Output of a DFT surrogate for possibly hypothetical materials:

With ML-r²SCAN+U and HSE06, we obtain for B2CrGaO6 [#148] a static dielectric constant κ of 8.9.
Calculations on Fe5InZr3 [#205] with ML-DFT-r2SCAN yield a modulus of rigidity of 65 GPa.
With ML-DFT-HSE06, we obtain for CdO9Sn2Sr2Zn4 [#36] a predicted bandgap of 2.65 eV.
Calculations on a La dopant on a Sr site in O2SSeSr2Zn2 [#156] (growth conditions giving the lowest defect formation energy) with ML-r²SCAN with HSE06 band edges (remark: further charges may be stable) yield a defect formation energy at mid-gap of -0.29 eV.
With ML-r²SCAN+rVV10 with HSE06 band edges, we obtain for Fm-3m GeTe(110) on F-43m ZrCoBi(110), fit 2 an Ev(GeTe) - Ev(ZrCoBi) of 0.69 eV.
Calculations on TiO2(110) (P42/mnm) deposited on monoclinic PrCuS2(001) with ML-r²SCAN+rVV10 with HSE06 band edges (remark: 4f levels left out) yield an Ev(TiO2) - Ev(PrCuS2) of -2.31 eV.
With ML-r²SCAN+rVV10, we obtain for Tl(0001)/VC(001) (rock salt type) (remark: this method failed a lab check) an interface separation energy of 1.04 J m⁻².
Calculations on GeNi5P [#185] with ML-DFT-r2SCAN yield a heat of formation of -0.38 eV per atom.
Calculations on a-Si0.72Ca0.17Al0.11O0.71N0.71 with ML-r²SCAN+rVV10 (remark: a learned potential made the glass) yield a formation energy of -2.08 eV per atom.
With ML-DFT-r2SCAN, we obtain for La3Os2Ni4 [C2/m] a predicted bandgap of 0.00 eV.
Calculations on As solute in hcp Co at 400 K with ML-DFT-r2SCAN yield a grain-boundary segregation free energy ΔG_seg of -0.53 eV.
With ML-DFT-HSE06, we obtain for Al3AcO6 [R3] a predicted bandgap of 6.15 eV.
With ML-r²SCAN+rVV10, we obtain for BiBr6Gd [#5] an average electron effective mass of 13.2 m₀.
With ML-DFT-r2SCAN, we obtain for a HfNi2Si2/Cd2SeTe(110) stack an interfacial energy per unit area (γ_int) of 1.10 J m⁻².
Calculations on the Bi(0001)/monolayer Bi2Te3 contact with ML-r²SCAN+rVV10 yield an energy per unit area to separate the interface into unrelaxed slabs of 0.34 J m⁻².
With ML-r²SCAN+rVV10, we obtain for amorphous B34Si33Ba28La5 oxide (remark: a learned potential made the glass) a modulus of elasticity in tension of 48.6 GPa.